# Machine-learning estimates for known or invented materials

Formula & Symmetry & Functional & Net magnetic moment [μB per atom] \\
\hline
KCaTiNbO6 & P31m & ML-r2SCAN+rVV10 & 0.000 \\